Output of a DFT surrogate.

crystal  theory  remark  n-SBH [eV]
RuSb–4H-SiC(000-1) interface  ML-r2SCAN with HSE06 band edges  this method failed a lab check  1.50
Mo3P on AlN(000-1)  ML-r2SCAN with HSE06 band edges  this method failed a lab check  2.40
Mo8P5 on ZnO(10-10)  ML-r2SCAN with HSE06 band edges  this method failed a lab check  0.01
Fe3Pt–InP(110) interface  ML-r2SCAN with HSE06 band edges  this method failed a lab check  0.31
ScB2–6H-SiC(000-1) interface  ML-r2SCAN with HSE06 band edges  this method failed a lab check  0.52
ZrNi3–GaP(001) interface  ML-r2SCAN with HSE06 band edges  this method failed a lab check  1.08
ScRh on F-terminated diamond(110)  ML-r2SCAN with HSE06 band edges  this method failed a lab check  1.04
LuSi–CdS(0001) interface  ML-r2SCAN with HSE06 band edges  this method failed a lab check  -0.38
Nb3Ir–GaP(001) interface  ML-r2SCAN with HSE06 band edges  this method failed a lab check  1.07
Zr2Rh on ZnO(10-10)  ML-r2SCAN with HSE06 band edges  this method failed a lab check  -0.25
NiSb2–GaAs(001) interface  ML-r2SCAN with HSE06 band edges  this method failed a lab check  0.79
HfGa2 on Ga2AsSb(001)  ML-r2SCAN with HSE06 band edges  this method failed a lab check  0.07
Au2Ga–ZnTe(001) interface  ML-r2SCAN with HSE06 band edges  this method failed a lab check  1.18
CaAg–Si(111) interface  ML-r2SCAN with HSE06 band edges  this method failed a lab check  0.43
Pt3Pb–β-Ga2O3(100) interface  ML-r2SCAN with HSE06 band edges  this method failed a lab check  0.63
Ta2Co–Ge(111) interface  ML-r2SCAN with HSE06 band edges  this method failed a lab check  0.59